Estimates for ideal, clean interfaces

MgO(100) [Fm-3m] grown on K2MgH4(001) [I4/mmm] by ML-predicted r²SCAN+rVV10 -> work of separation 0.42 J/m²
ZrN(100) [Fm-3m] grown on TaTe4(100) [P4/mcc] by ML-predicted r²SCAN+rVV10 -> work of separation 1.1 J/m²
CdCN2(01-12) [R-3m] grown on Zn2PN3(100) [Cmc21] by ML-predicted r²SCAN+rVV10 -> work of separation 0.84 J/m²
LaGa2(10-12) [P6/mmm] grown on AlInAs2(100) [P-4m2] [zincblende (110)] by ML-predicted r²SCAN+rVV10 (remark: this method failed a lab check: work of separation) -> work of separation 1.59 J/m²
HfN(100) [Fm-3m] grown on YOF(0001) [R-3m] by ML-predicted r²SCAN+rVV10 (remark: this method failed a lab check: work of separation) -> work of separation 1.15 J/m²
Pm-3m Na3OCl(110) on P21/c LaTaO4(001) by ML-predicted r²SCAN+rVV10 -> work of separation 1.4 J/m²
Au(110) [Fm-3m] grown on KrF2(112) [I4/mmm] by ML-predicted r²SCAN+rVV10 (remark: this method failed a lab check: work of separation) -> work of separation 1.06 J/m²
Fm-3m Ca(110) on F-43m GaP(110) by ML-predicted r²SCAN+rVV10 (remark: this method failed a lab check: work of separation) -> work of separation 2.22 J/m²
LiO(11-20) [P63/mmc] grown on RbCl(110) [Fm-3m] by ML-predicted r²SCAN+rVV10 -> work of separation 0.52 J/m²
Xe(110) [Fm-3m] grown on MgB7(011) [Imma] by ML-predicted r²SCAN+rVV10 -> work of separation 0.26 J/m²
V3Si(100) [Pm-3n] grown on FeRh(110) [Pm-3m] by ML-predicted r²SCAN+rVV10 -> work of separation 4.13 J/m²
CdSe(0001)B [P63mc] grown on BN(0001) [P63/mmc] by ML-predicted r²SCAN+rVV10 -> work of separation 0.28 J/m²
HfSi(001) [Pnma] grown on Ti2AlN(0001) [P63/mmc] by ML-predicted r²SCAN+rVV10 -> work of separation 3.91 J/m²
MgSiN2(010) [Pna21] grown on Ba3SiO5(001) [I4/mcm] by ML-predicted r²SCAN+rVV10 -> work of separation 1.49 J/m²
ScGe(111) [Cmcm] grown on Ta3AlC2(0001) [P63/mmc] by ML-predicted r²SCAN+rVV10 -> work of separation 3.62 J/m²
Ta5B6(111) [Cmmm] grown on MgPd(110) [Pm-3m] by ML-predicted r²SCAN+rVV10 -> work of separation 2.91 J/m²